ML estimates for materials that may not exist (not calculations):

Calculations on a Fm-3m Al(110)/Fm-3m LaMg3(100) stack with ML-r2SCAN+rVV10 (remark: this method failed a lab check) yield a separation work of 1.9 J/m2. With ML-r2SCAN+rVV10, we obtain for a P-3m1 Sc2C(0001)/P6_3/mmc Ho(0001) stack (remark: this method failed a lab check) a separation work of 2.4 J/m2. With ML-r2SCAN+rVV10, we obtain for a Pm-3m TiRu(100)/Pnma GdAlO3(110) stack (remark: this method failed a lab check) a separation work of 2.2 J/m2. Calculations on Cmme Pb2OClF(001) on P42/nmc ZrO2(001) with ML-r2SCAN+rVV10 (remark: this method failed a lab check) yield a separation work of 0.8 J/m2.